Surrogate-model predictions

HfZrO₄(001) (P1̄) [baddeleyite (001)] with a BiGaO₃(001) (Pcca) overlayer by ML-estimated r²SCAN+rVV10 -> work of separation 2.15 J m-2
Im-3m Fe(100) on C2/m Al2O3(100) by ML-estimated r²SCAN+rVV10 (remark: this method failed a lab check: work of separation) -> work of separation 1.49 J m-2